Estimates for ideal, clean interfaces

At the ML-estimated r²SCAN+rVV10 level, Fm-3m PbS(100) on P41212 SiO2(100) shows a work of separation (WoS) of 1.74 J m-2.
At the ML-estimated r²SCAN+rVV10 level, TiGa3 (001)/PdAs2 (100) shows a work of separation (WoS) of 2.45 J m-2.
At the ML-estimated r²SCAN+rVV10 level, HfIr3 (100)/Pd13Te3 (100) shows a work of separation (WoS) of 4.41 J m-2.
At the ML-estimated r²SCAN+rVV10 level, CdAs2O6 (10-12)/CaO (100) shows a work of separation (WoS) of 1.07 J m-2.